Learned estimates of DFT results for real and hypothetical materials.

Calculations on Mg(101̄1) on Ca₂Ge(001) with ML-r²SCAN+rVV10 (remark: this method failed a lab check) yield a work per unit area to separate the interface into two free surfaces of 1.07 J/m². With ML-r²SCAN, we obtain for MgCd2GeTe2Se2 (P3m1) a high-frequency dielectric constant ε∞ (r2SCAN) of 9.4. With ML-r²SCAN, we obtain for CaSiSnBi₂O₈ (C2/c) a static dielectric constant of 26.6. With ML-r²SCAN, we obtain for Rh₂SnIn₃Na₁₂ (P3m1) a predicted bandgap energy of 0.00 eV. Calculations on Mo₄Sr₃BaCl₁₅F₅ (P2₁2₁2₁) with ML-r²SCAN+U and HSE06 yield a static dielectric constant of 7.0. With ML-HSE06, we obtain for Ta₃TeI₄Cl₃ (P2₁/m) a predicted bandgap energy of 1.24 eV. Calculations on Bi₆Tm₂₀Te₆S₄₁ (C2/m) with ML-r²SCAN, quasi-harmonic to first order yield an αV/3 at 300 K (r2SCAN) of 9.9 10⁻⁶/K. With ML-r²SCAN, we obtain for the (14-50) surface of Y2ZnSnO6 (R-3) (from the bulk band edges) an ionization potential of 6.44 eV. With ML-r²SCAN with HSE06's shift, we obtain for amorphous Ti51Hf41Pb8 oxide (remark: a learned potential made the glass; this method failed a lab check) a predicted Tauc gap of 4.02 eV. Calculations on Sc₂₄PoSe₁₂S₂₃ (Pmm2) with ML-HSEsol yield a ΔHf of -2.05 eV/atom. Calculations on AlAs(110) on Gd₃NbO₇(010) with ML-r²SCAN+rVV10 (remark: this method failed a lab check) yield a work per unit area to separate the interface into two free surfaces of 1.17 J/m². With ML-r²SCAN+rVV10, we obtain for KCdP (P4/nmm) (remark: without LO-TO splitting) a maximum zone-center phonon frequency (no LO-TO splitting) of 247 cm-1. With ML-r²SCAN+rVV10 with HSE06 band edges, we obtain for Fd-3m MgSc2S4(100) on Cm InGa3N4(010) [wurtzite (11-20)], fit 2 a ΔEv (MgSc₂S₄ relative to InGa₃N₄) of -0.27 eV. Calculations on Co₂Pb₂CsF₁₁ (Imm2) with ML-r²SCAN+U yield a hole mass of 3.9 m_0. With ML-r²SCAN+rVV10, we obtain for MgLiNaTe₂ (P3m1) a predicted bandgap energy of 2.60 eV. With ML-r²SCAN, we obtain for SrY2PtO5 (P4/mbm) (at 300 K) a monoisotopic lattice thermal conductivity of 2.69 W/(m K). Calculations on Sn₄Al₃FeSr₂ (P3m1) with ML-r²SCAN yield a ħω_p of 2.61 eV. Calculations on a trigonal Si₃N₄(101̄0)/AlSb(111)A junction, coincidence cell 3 with ML-r²SCAN+rVV10 with HSE06 band edges yield a ΔEv (Si₃N₄ relative to AlSb) of -1.93 eV. With ML-r²SCAN+rVV10, we obtain for C₁₀H₁₀Cl₂N₂O₈ (P2₁/c) a predicted bandgap energy of 3.28 eV. With ML-r²SCAN+rVV10, we obtain for K7In7GaTe13 (C2/m) (at 300 K) a monoisotopic lattice thermal conductivity of 0.42 W/(m K). With ML-r²SCAN, we obtain for the (100) surface of Sc3ZrTiN5 (I4mm) a γ_surf of 1.40 J/m². Calculations on Cr replacing Mg (Cr_Mg) in Mg₂SiS₄ (Pnma) with ML-HSE06 (remark: further charges may be stable) yield a (0/-1) level relative to the valence band maximum of 3.39 eV. With ML-r²SCAN+rVV10 on a learned potential's paths, we obtain for S migration by the vacancy mechanism in Hg3BeS4 (P42/mcm) (charge: -2, path: the easiest) a migration energy of 0.78 eV. Calculations on a-GaTeS (atomic ratio Ga:Te:S = 12:40:48) with ML-r²SCAN with HSE06's shift (remark: a learned potential made the glass; this method failed a lab check) yield a predicted Tauc gap of 0.70 eV. Calculations on Mn₂Yb₄Ge₅ (C2/m) with ML-r²SCAN yield a ΔHf of -0.67 eV/atom. Calculations on Pt5TlSi (P4/mmm) with ML-PBEsol+SOC yield an electrical resistivity at 300 K of 23.3 μΩ cm. With ML-r²SCAN, we obtain for the V₃Pt/CdTe(001) interface an interfacial energy of 1.26 J/m². With ML-HSE06, we obtain for the Zn₅TeSe₄ (103) surface (I4̄) (from the bulk band edges) an ionization potential of 6.08 eV. Calculations on Zn₂MgAs₂ (P3̄m1) with ML-r²SCANh yield a ΔHf of -0.46 eV/atom. With ML-r²SCAN, we obtain for the (101) surface of AuZnAlS3 (P21) an ionization potential of 6.05 eV. With ML-HSE06+SOC, we obtain for the Al₀.₅₆₂₅Ga₀.₄₃₇₅As₀.₂₅Sb₀.₇₅/GaₓAl₁₋ₓAs (x = 0.25) interface (substrate: GaSb(001)) (remark: this method failed a lab check) a ΔEv (Al₀.₅₆₂₅Ga₀.₄₃₇₅As₀.₂₅Sb₀.₇₅ relative to Ga₀.₂₅Al₀.₇₅As) of 0.35 eV. Calculations on In0.125Al0.3125Ga0.5625Sb/In0.0625Ga0.9375Sb on InAs(001) with ML-HSE06+SOC (remark: this method failed a lab check) yield a ΔEv (In₀.₁₂₅Al₀.₃₁₂₅Ga₀.₅₆₂₅Sb relative to In₀.₀₆₂₅Ga₀.₉₃₇₅Sb) of -0.11 eV.